Q: What does ML-DFT (r2SCAN) give for BaRh3As2 (C2/m)?
A: The resistivity times mean free path along worst axis is 60 ×10⁻¹⁶ Ω m².

Task: estimate the ML-DFT (r2SCAN) result for Pd4GaNi (Pnma).
Answer: resistivity times mean free path along worst axis 21 ×10⁻¹⁶ Ω m²

Task: estimate the ML-DFT (r2SCAN) result for TiRu2O2 (P-3m1).
Answer: resistivity times mean free path along worst axis 67 ×10⁻¹⁶ Ω m²

Task: estimate the ML-DFT (r2SCAN) result for CuRu5Ga4 (P4/mmm).
Answer: resistivity times mean free path along worst axis 15 ×10⁻¹⁶ Ω m²